Approximate values from a learned model for real and hypothetical materials.

Calculations on Al$_{0.375}$Ga$_{0.625}$As$_{0.6875}$Sb$_{0.3125}$/InP, (001) orientation, at the in-plane lattice constant of InP with ML-HSE06+SOC (remark: this method failed a lab check) yield a valence band offset E$_v$(first layer) − E$_v$(second layer) of 0.62 eV.

With ML-HSE06+SOC, we obtain for GaSb/AlGaSb (75% Al), (001) orientation, at the in-plane lattice constant of InAs (remark: this method failed a lab check) a valence band offset E$_v$(first layer) − E$_v$(second layer) of 0.33 eV.

With ML-HSE06+SOC, we obtain for SiGe (40.625% Ge)/SiGe (25% Ge), (110) orientation, at the in-plane lattice constant of GaAs (remark: this method failed a lab check) a valence band offset E$_v$(first layer) − E$_v$(second layer) of 0.10 eV.

With ML-HSE06+SOC, we obtain for AlP/AlGaAs (50% Al), (110) orientation, at the in-plane lattice constant of Zn$_{0.4375}$Mg$_{0.5625}$S$_{0.6875}$Te$_{0.3125}$ (remark: this method failed a lab check) a valence band offset E$_v$(first layer) − E$_v$(second layer) of -0.62 eV.

Calculations on In$_{0.125}$Ga$_{0.875}$As$_{0.9375}$P$_{0.0625}$/GaAsSb (62.5% Sb), (110) orientation, at the in-plane lattice constant of InP with ML-HSE06+SOC (remark: this method failed a lab check) yield a valence band offset E$_v$(first layer) − E$_v$(second layer) of -0.43 eV.

With ML-HSE06+SOC, we obtain for Hg$_{0.3125}$Cd$_{0.4375}$Mg$_{0.25}$S/In$_{0.3125}$Al$_{0.6875}$As$_{0.625}$P$_{0.375}$, (001) orientation, at the in-plane lattice constant of GaP$_{0.625}$Sb$_{0.375}$ (remark: this method failed a lab check) a valence band offset E$_v$(first layer) − E$_v$(second layer) of -0.87 eV.

With ML-HSE06+SOC, we obtain for Ge/SiGe (50% Ge), (110) orientation, at the in-plane lattice constant of GaAs (remark: this method failed a lab check) a valence band offset E$_v$(first layer) − E$_v$(second layer) of 0.33 eV.

With ML-HSE06+SOC, we obtain for InGaAs (75% In)/InAlP (56.25% In), (001) orientation, at the in-plane lattice constant of In$_{0.875}$Ga$_{0.125}$As$_{0.8125}$P$_{0.1875}$ (remark: this method failed a lab check) a valence band offset E$_v$(first layer) − E$_v$(second layer) of 0.40 eV.

Calculations on InAs/In0.0625Al0.5Ga0.4375Sb on InAs0.75P0.25(001) with ML-HSE06+SOC (remark: this method failed a lab check) yield a valence band offset E$_v$(first layer) − E$_v$(second layer) of -0.49 eV.

With ML-HSE06+SOC, we obtain for Si$_{0.8125}$Ge$_{0.0625}$Sn$_{0.125}$/Si, (001) orientation, at the in-plane lattice constant of Si$_{0.09375}$Ge$_{0.90625}$ (remark: this method failed a lab check) a valence band offset E$_v$(first layer) − E$_v$(second layer) of 0.15 eV.

Calculations on InAsP (75% P)/Al$_{0.3125}$Ga$_{0.6875}$As$_{0.5}$Sb$_{0.5}$, (001) orientation, at the in-plane lattice constant of InP with ML-HSE06+SOC (remark: this method failed a lab check) yield a valence band offset E$_v$(first layer) − E$_v$(second layer) of -0.53 eV.

Calculations on InAsSb (6.25% Sb)/In$_{0.6875}$Ga$_{0.3125}$As$_{0.5}$Sb$_{0.5}$, (110) orientation, at the in-plane lattice constant of InAs with ML-HSE06+SOC (remark: this method failed a lab check) yield a valence band offset E$_v$(first layer) − E$_v$(second layer) of -0.35 eV.

With ML-HSE06+SOC, we obtain for ZnCdSe (18.75% Zn)/InAsP (56.25% P), (110) orientation, at the in-plane lattice constant of InP (remark: this method failed a lab check) a valence band offset E$_v$(first layer) − E$_v$(second layer) of -0.59 eV.

With ML-HSE06+SOC, we obtain for In$_{0.25}$Al$_{0.5625}$Ga$_{0.1875}$As/In$_{0.375}$Ga$_{0.625}$As$_{0.25}$P$_{0.75}$, (001) orientation, at the in-plane lattice constant of GaAs (remark: this method failed a lab check) a valence band offset E$_v$(first layer) − E$_v$(second layer) of 0.10 eV.

Calculations on AlAsP (31.25% P)/Zn$_{0.3125}$Cd$_{0.4375}$Mg$_{0.25}$S, (001) orientation, at the in-plane lattice constant of GaAs with ML-HSE06+SOC (remark: this method failed a lab check) yield a valence band offset E$_v$(first layer) − E$_v$(second layer) of 1.23 eV.

With ML-HSE06+SOC, we obtain for InGaAs (81.25% In)/AlP, (001) orientation, at the in-plane lattice constant of AlAs$_{0.8125}$P$_{0.1875}$ (remark: this method failed a lab check) a valence band offset E$_v$(first layer) − E$_v$(second layer) of 1.21 eV.

Calculations on GaAs0.875P0.125/AlAs on Al0.9375Ga0.0625As(001) with ML-HSE06+SOC (remark: this method failed a lab check) yield a valence band offset E$_v$(first layer) − E$_v$(second layer) of 0.57 eV.

Calculations on In0.6875Ga0.3125As0.625Sb0.375/InAs0.375P0.625 on InP(110) with ML-HSE06+SOC (remark: this method failed a lab check) yield a valence band offset E$_v$(first layer) − E$_v$(second layer) of 0.75 eV.

With ML-HSE06+SOC, we obtain for Al0.625Ga0.375As0.375P0.625/In0.1875Al0.3125Ga0.5As0.8125Sb0.1875 on GaP(110) (remark: this method failed a lab check) a valence band offset E$_v$(first layer) − E$_v$(second layer) of -1.05 eV.

With ML-HSE06+SOC, we obtain for In$_{0.375}$Ga$_{0.625}$As$_{0.8125}$Sb$_{0.1875}$/In$_{0.3125}$Al$_{0.6875}$As$_{0.9375}$P$_{0.0625}$, (001) orientation, at the in-plane lattice constant of AlAs (remark: this method failed a lab check) a valence band offset E$_v$(first layer) − E$_v$(second layer) of 0.72 eV.

With ML-HSE06+SOC, we obtain for Zn$_{0.125}$Cd$_{0.875}$S$_{0.25}$Se$_{0.75}$/InGaSb (12.5% In), (110) orientation, at the in-plane lattice constant of In$_{0.277}$Al$_{0.723}$As (remark: this method failed a lab check) a valence band offset E$_v$(first layer) − E$_v$(second layer) of -1.84 eV.

With ML-HSE06+SOC, we obtain for Zn$_{0.25}$Mg$_{0.75}$S$_{0.4375}$Te$_{0.5625}$/InAsSb (43.75% Sb), (110) orientation, at the in-plane lattice constant of ZnTe (remark: this method failed a lab check) a valence band offset E$_v$(first layer) − E$_v$(second layer) of -1.37 eV.

Calculations on In$_{0.1875}$Ga$_{0.8125}$As$_{0.125}$Sb$_{0.875}$/Zn$_{0.5}$Mg$_{0.5}$S$_{0.25}$Te$_{0.75}$, (001) orientation, at the in-plane lattice constant of InP with ML-HSE06+SOC (remark: this method failed a lab check) yield a valence band offset E$_v$(first layer) − E$_v$(second layer) of 1.27 eV.

Calculations on AlSb/AlAsSb (43.75% Sb), (001) orientation, at the in-plane lattice constant of InP with ML-HSE06+SOC (remark: this method failed a lab check) yield a valence band offset E$_v$(first layer) − E$_v$(second layer) of 0.55 eV.

Calculations on InAs/In$_{0.25}$Al$_{0.25}$Ga$_{0.5}$Sb, (110) orientation, at the in-plane lattice constant of In$_{0.125}$Ga$_{0.875}$As with ML-HSE06+SOC (remark: this method failed a lab check) yield a valence band offset E$_v$(first layer) − E$_v$(second layer) of -0.74 eV.

With ML-HSE06+SOC, we obtain for MgS/AlP, (110) orientation, at the in-plane lattice constant of Ge (remark: this method failed a lab check) a valence band offset E$_v$(first layer) − E$_v$(second layer) of -1.93 eV.

Calculations on HgCdS (6.25% Hg)/In$_{0.75}$Al$_{0.0625}$Ga$_{0.1875}$As, (001) orientation, at the in-plane lattice constant of InP with ML-HSE06+SOC (remark: this method failed a lab check) yield a valence band offset E$_v$(first layer) − E$_v$(second layer) of -1.32 eV.

Calculations on InGaAs (6.25% In)/GaAs, (001) orientation, at the in-plane lattice constant of GaAs with ML-HSE06+SOC (remark: this method failed a lab check) yield a valence band offset E$_v$(first layer) − E$_v$(second layer) of 0.03 eV.

With ML-HSE06+SOC, we obtain for In0.75Al0.25As0.8125P0.1875/InP on GaAs(001) (remark: this method failed a lab check) a valence band offset E$_v$(first layer) − E$_v$(second layer) of 0.34 eV.

With ML-HSE06+SOC, we obtain for AlP0.0625Sb0.9375/In0.9375Ga0.0625As on InP(001) (remark: this method failed a lab check) a valence band offset E$_v$(first layer) − E$_v$(second layer) of 0.28 eV.

With ML-HSE06+SOC, we obtain for GaAs/In$_{0.0625}$Al$_{0.1875}$Ga$_{0.75}$As$_{0.375}$P$_{0.625}$, (110) orientation, at the in-plane lattice constant of GaAs (remark: this method failed a lab check) a valence band offset E$_v$(first layer) − E$_v$(second layer) of 0.31 eV.

Calculations on In$_{0.4375}$Al$_{0.5625}$As$_{0.375}$Sb$_{0.625}$/In$_{0.6875}$Al$_{0.3125}$As$_{0.125}$P$_{0.875}$, (001) orientation, at the in-plane lattice constant of In$_{0.625}$Al$_{0.375}$As with ML-HSE06+SOC (remark: this method failed a lab check) yield a valence band offset E$_v$(first layer) − E$_v$(second layer) of 0.82 eV.